Estimates for ideal, clean interfaces

Crystal & Functional & Work of separation [J m⁻²] \\
\hline
P-4m2 AlInP2(100) [zincblende (110)] on F-43m BAs(110) & surrogate r2SCAN+rVV10 & 1.53 \\
F-43m ScPdSb(100) on F-43m ZnTe(100) & surrogate r2SCAN+rVV10 & 1.32 \\